Surrogate-model predictions

Im-3m Li(110) on P6/mmm CoSn(0001); surrogate r2SCAN+rVV10; work of separation (WoS) 2.02 J/m^2
Ni(111)/Pb-terminated tetragonal perovskite-type PbTiO3(100) stack; surrogate r2SCAN+rVV10 (remark: this method failed a lab check: a work of adhesion's change between two substrates); interfacial cleavage energy 1.13 J/m^2
Fm-3m PbSe(100) on I4/mcm TlInTe2(110); surrogate r2SCAN+rVV10; work of separation (WoS) 0.52 J/m^2
P-3m1 TiTe2(0001)/Cmcm V2B3(111) interface; surrogate r2SCAN+rVV10; work of separation (WoS) 0.84 J/m^2
Cc Cu2SiS3(010)/Cmcm SnSe(111) interface; surrogate r2SCAN+rVV10; work of separation (WoS) 0.39 J/m^2
F-43m NiMnSb(110) on P4/mbm V3B2(110); surrogate r2SCAN+rVV10; work of separation (WoS) 3.93 J/m^2
Im-3m K(110) on Fd-3m YIr2(100); surrogate r2SCAN+rVV10; work of separation (WoS) 1.38 J/m^2
Cmc2_1 Si2N2O(100)/Pnma LaInO3(110) interface; surrogate r2SCAN+rVV10; work of separation (WoS) 2.5 J/m^2
I4_1/amd YSi2(001)/Pmmn Ag3Sn(100) interface; surrogate r2SCAN+rVV10; work of separation (WoS) 1.57 J/m^2
P-4m2 HgCdTe2(100) [zincblende (110)]/I4/mmm Bi2O2Se(101) interface; surrogate r2SCAN+rVV10; work of separation (WoS) 0.3 J/m^2
Pnnm OsP2(101) on R-3m B6As(10-11); surrogate r2SCAN+rVV10; work of separation (WoS) 2.91 J/m^2
Fm-3m NiSi2(111)/Pmmn TaNi3(001) interface; surrogate r2SCAN+rVV10; work of separation (WoS) 3.75 J/m^2
Fm-3m ZrB12(111)/R-3 CaSnF6(01-12) interface; surrogate r2SCAN+rVV10 (remark: this method failed a lab check: work of separation); work of separation (WoS) 0.63 J/m^2
Cmcm TiSi2(001)/P4/nmm LiOH(001) interface; surrogate r2SCAN+rVV10 (remark: this method failed a lab check: work of separation); work of separation (WoS) 0.43 J/m^2
P31c Ge3N4(10-10) on F-43m BeS(110); surrogate r2SCAN+rVV10; work of separation (WoS) 1.19 J/m^2
P4/mbm V3B2(110) on I4/mmm ZrAl3(101); surrogate r2SCAN+rVV10; work of separation (WoS) 3.85 J/m^2
I-4 Zr3Te(100) on Pnma MgB4(001); surrogate r2SCAN+rVV10 (remark: this method failed a lab check: work of separation); work of separation (WoS) 2.86 J/m^2
P6_3/mmc Ti(0001)/P4/mbm KAlF4(001) interface; surrogate r2SCAN+rVV10 (remark: this method failed a lab check: work of separation); work of separation (WoS) 0.14 J/m^2
I4_1/amd Sn(110)/Pm-3m Ti3InN(110) interface; surrogate r2SCAN+rVV10; work of separation (WoS) 3.39 J/m^2
Pnma LaGaO3(001)/Pm-3m SrTiO3(110) interface; surrogate r2SCAN+rVV10; work of separation (WoS) 3.03 J/m^2
Pnma MgB4(001)/I4/mmm BaO2(110) interface; surrogate r2SCAN+rVV10; work of separation (WoS) 0.83 J/m^2
I-42d CuBSe2(101) on Pm-3m TlCl(110); surrogate r2SCAN+rVV10; work of separation (WoS) 0.56 J/m^2
Pm-3m TbZn(110) on I4/mmm TiAl3(101); surrogate r2SCAN+rVV10; work of separation (WoS) 2.66 J/m^2
I4/mmm WSi2(101)/Im-3m Na(100) interface; surrogate r2SCAN+rVV10; work of separation (WoS) 1.53 J/m^2
Pm-3m Ba3SnO(100)/P6_3/mmc BaAgP(10-10) interface; surrogate r2SCAN+rVV10 (remark: this method failed a lab check: work of separation); work of separation (WoS) 0.95 J/m^2
Cmcm HfSi2(001) on Ia-3 Ho2O3(110); surrogate r2SCAN+rVV10 (remark: this method failed a lab check: work of separation); work of separation (WoS) 1.7 J/m^2
Cmc2_1 Si2N2O(010)/P-3m1 ZrSe2(0001) interface; surrogate r2SCAN+rVV10; work of separation (WoS) 0.33 J/m^2
Im-3m Nb(110) on P42/mnm MoO2(100); surrogate r2SCAN+rVV10; work of separation (WoS) 3.31 J/m^2
I-42d ZnSnSb2(100) on Fm-3m PbSe(100); surrogate r2SCAN+rVV10; work of separation (WoS) 0.32 J/m^2
I4/mmm NbGa3(001)/Cmcm ZrSi2(001) interface; surrogate r2SCAN+rVV10; work of separation (WoS) 2.93 J/m^2
I4/mcm Mo2B(001)/P6_3/mcm Zr5Al3C(10-10) interface; surrogate r2SCAN+rVV10; work of separation (WoS) 4.29 J/m^2
I4/mcm Hf2Si(211)/P6_3/mmc Ti(0001) interface; surrogate r2SCAN+rVV10; work of separation (WoS) 4.25 J/m^2